Q: What does ML-r²SCAN give for Ca2Rh3Si5 in C2/c?
A: The estimated bandgap is 0.00 eV.

Q: What does ML-r²SCAN give for NaMg4(AsO4)3 in I-42d?
A: The effective mass of electrons is 0.43 m_0.

Q: What does ML-r2SCAN+rVV10 with HSE06 band edges give for substitutional Ba on the Cs site (BaCs) in Cs4Te3Se in No. 55 (in the growth that favours it most) (remark: further charges may be stable)?
A: The E_form (E_F at midgap) is 0.59 eV.

Task: estimate the ML-r²SCAN result for Hf2Ga on F-terminated diamond(111).
Answer: specific interfacial energy -3.90 J/m²

Q: What does ML-r²SCAN give for the (100) face of Ti5Rh in No. 65?
A: The work function Φ is 4.24 eV.

Task: estimate the ML-r2SCAN+rVV10 result for the Ir(111)/1L α-In2Se3 (tetrahedral In down) junction.
Answer: W_ad (unrelaxed) 0.91 J/m²

Q: What does ML-r2SCAN+rVV10 give for ThPd2O6 in No. 162 (remark: without LO-TO splitting)?
A: The highest Γ-point phonon frequency is 664 1/cm.

Q: What does ML-r²SCAN give for CoGa4Al in No. 140?
A: The plasma frequency is 3.24 eV.

Task: estimate the ML-r2SCAN+rVV10 result for the TbMg(110)/Dy(10-10) interface (remark: this method failed a lab check).
Answer: work of separation 2.03 J/m²

Q: What does ML-r²SCAN give for the (011) surface of TaNbMo14 in Cmmm?
A: The surface energy is 3.25 J/m².

Task: estimate the ML model of a dielectric-dependent hybrid + spin-orbit coupling result for the LaAl0.25Sc0.75O3–KNbO3 heterointerface, coherently strained to (001)-oriented CaZrO3 (remark: this method failed a lab check).
Answer: E_v(LaAl0.25Sc0.75O3) - E_v(KNbO3) -0.14 eV

Task: estimate the ML-r2SCAN+rVV10 result for GeSrOx glass (Ge:Sr = 85:15) (remark: a learned potential made the glass).
Answer: formation energy per atom -1.93 eV atom⁻¹

Q: What does ML-HSE06 give for substitutional Li on the Be site (LiBe) in BeTe in No. 186 (remark: further charges may be stable)?
A: The (0/−) acceptor level above the valence band is 0.06 eV.

Task: estimate the ML-r²SCAN result for Te-Ta-O-N glass (cation ratio Te:Ta = 73:27, N/(N+O) = 0.4) (remark: a learned potential made the glass).
Answer: estimated band gap E_g including band-tail states 1.87 eV

Q: What does ML-r²SCAN give for Cu2Ge10Ir3 in No. 67 (remark: without LO-TO splitting)?
A: The highest Γ-point phonon frequency is 272 1/cm.

Q: What does ML-r²SCAN give for paired La-on-Ti and Ti-on-La antisites in La2Ti2S7 in No. 227 (charge: 0)?
A: The antisite pair formation energy (nearby sites) is 2.07 eV.